Throughout this document, values are a machine-learned model's estimates of what the named functional would produce, not calculations or measurements. Some random noise has been added.

In ML-estimated HSE06, the neutral-pair binding energy associated with vanadium on the La sublattice adjacent to an interstitial Pt atom in La2O3 is about 1.58 eV.
The short answer is that the ML-estimated r2SCAN work of separation (relaxed, with the impurity staying on whichever surface gives the lower energy) for Ag(001) deposited over 7.8 F atoms per square nanometre on TaSi2(11-21) (C40 structure) (remark: not checked against measurements) is 0.5 J/m2.
The short answer is that the ML-estimated HSE06 binding energy (separated minus paired, all defects neutral) for an interstitial Pd atom next to an extra Ti atom between lattice sites in germanium is 0.92 eV.
If you need the dopant segregation energy (positive if the dopant prefers the semiconductor interior to every interface site) for the LaZn4 (relaxed from COD 2018489)/Si(001) interface with the Ti interstitial (remark: an idealized interface), ML-estimated r2SCAN gives -1.0 eV.
Modelling Zn at an interstitial site at the interface of Si(111) with an overlayer of VGe2 (remark: an idealized interface) with ML-estimated r2SCAN, one finds that the segregation energy (final minus initial energy as the dopant leaves the semiconductor interior for the best interface site) is -2.5 eV.
Evaluating the defect-pair binding energy (all species neutral, positive for attraction) for the F-on-As substitution and the F-on-As substitution in adjacent positions in the zinc-blende GaAs lattice with ML-estimated HSE06 gives 0.9 eV.
At the ML-estimated r2SCAN level, the bulk-to-interface segregation energy for the Te-on-Si substitution at the NbCo2Ga (relaxed from COD 1524143)/Si(001) interface (remark: an idealized interface) is about -1.10 eV.
For the stepwise interstitial binding energy for interstitial B trapped by the C3V complex in germanium (remark: all defects neutral), the ML-estimated HSE06 value is 4.50 eV.
The ML-estimated r2SCAN prediction for the bulk-to-interface segregation energy of a single Al atom replacing Si in the interfacial region of Zr3Ga2 (relaxed from COD 1522710)/Si(001) (remark: an idealized interface) is about -1.2 eV.
Density functional theory with ML-estimated r2SCAN puts the segregation energy for the Cu_i defect at the interface between NbPd3 and Ge(001) (remark: an idealized interface) at about -1.1 eV.
